Estimated by a model fitted to DFT

Formula	Method	Remark	Work of separation [J/m²]
α-MoB (001)/bcc V (110) stack	surrogate r2SCAN+rVV10	-	5.8
Fm-3m Rh2P(111) on R-3m Sb(0001)	surrogate r2SCAN+rVV10	-	1.3
hexagonal LaGa₂ (101̄1)/rhombohedral NiCl₂ (0001) stack	surrogate r2SCAN+rVV10	this method failed a lab check: work of separation	0.4
hexagonal Ru (0001)/orthorhombic LaGaO₃ (110) stack	surrogate r2SCAN+rVV10	this method failed a lab check: work of separation	1.4
orthorhombic Bi₂S₃ (100)/rhombohedral NaLuS₂ (101̄4) stack	surrogate r2SCAN+rVV10	-	0.4
cubic SrMg (110)/tetragonal TiH₂ (101) stack	surrogate r2SCAN+rVV10	-	1.3
Pnma ZrGe(001) on Fm-3m Na2O(110)	surrogate r2SCAN+rVV10	this method failed a lab check: work of separation	1.8
B2 ErMg (100)/cubic CoSi (100) stack	surrogate r2SCAN+rVV10	-	3.4
La (111) on a CaO (001) substrate	surrogate r2SCAN+rVV10	this method failed a lab check: a work of adhesion's change between two substrates	0.8
rhombohedral InF₃ (0001)/fluorite ThO₂ (111) stack	surrogate r2SCAN+rVV10	-	1.1
fluorite-type DyH₂ (111)/tetragonal BaSe₃ (100) stack	surrogate r2SCAN+rVV10	this method failed a lab check: work of separation	1.5
P4/nmm Ta2Se(001) on Fm-3m Ni(100)	surrogate r2SCAN+rVV10	-	1.9
Im-3m Mo(100) on Pnma CaZrO3(001)	surrogate r2SCAN+rVV10	this method failed a lab check: work of separation	2.3
W (110) on a Sr-terminated SrMoO₃ (001) substrate	surrogate r2SCAN+rVV10	this method has passed no lab check, and failed one on pairs that react	1.4
monoclinic BiSe₂ (101̄)/tetragonal Ba₂ZnN₂ (101) stack	surrogate r2SCAN+rVV10	-	1.3
rhombohedral Ba₂BiSbO₆ (112̄0)/zinc-blende ZnTe (110) stack	surrogate r2SCAN+rVV10	-	0.6